Surrogate-model predictions

Crystal  Functional  Remark  Work of separation [J/m²]
P63/mcm Hf5Ge3(10-11) on I4/mcm Ta2Ni(101)  surrogate r2SCAN+rVV10  -  4.09
P6/mmm tantalum diboride (10-11) covered by Pnma dicobalt silicide (001)  surrogate r2SCAN+rVV10  -  3.81
P63/mcm Ta5N6(10-10) covered by Pm-3m YAg(100)  surrogate r2SCAN+rVV10  -  4.7
Pm-3m BaMoO3(100) covered by Fm-3m lanthanum dihydride (111)  surrogate r2SCAN+rVV10  -  2.02
P-3m1 Ge2As2Te5(0001) covered by Pm-3m cobalt aluminide (110)  surrogate r2SCAN+rVV10  this method failed a lab check: work of separation  1.39
P3121 IrGe4(0001) covered by I4/mcm cobalt distannide (100)  surrogate r2SCAN+rVV10  -  1.94
P41212 SiO2(100) on P2/c MgWO4(010)  surrogate r2SCAN+rVV10  -  1.81
P63/mmc Ta2GaC(0001) covered by Pm-3m ErMg(110)  surrogate r2SCAN+rVV10  -  3.4
Fm-3m Ni(100) on P42/mmc PtS(101)  surrogate r2SCAN+rVV10  this method failed a lab check: work of separation  2.91
Pnnm CrB4(100) on F-43m CdS(110)  surrogate r2SCAN+rVV10  this method failed a lab check: work of separation  2.1
P42/mnm nickel fluoride (100) covered by P63/mmc Mo2GaC(10-12)  surrogate r2SCAN+rVV10  this method failed a lab check: work of separation  0.88
P6/mmm YCo5(0001) covered by P4/nmm HfSiS(001)  surrogate r2SCAN+rVV10  -  2.07